Estimates, from a fitted model

# ML-estimated average atomic volume [Å³]
KCl·2H2O | 13.16
SrK6O4 (P63mc) | 20.7
CoRb2C5N6O | 18.81
SnAlLiCsF9 | 14.26
Cu6Yb | 14.15
Cd2Gd2O (R-3m) | 21.0
FeAs2PbWO7 | 14.34
NiH9S2Cl3O2 | 12.98
ScNa3Cl6 | 24.6
Co4Cu3NaO12 | 9.20
RbH6C2Se2NO4 (P21/c) | 13.03
Ca4Si6Mn6O21Cl2 | 12.86
BaZn2P0.4Ta1.6O8 | 13.35
Tl2SiO3 | 18.42
Al2SiH2O6 | 8.79
Ge8H6SCl3F | 19.32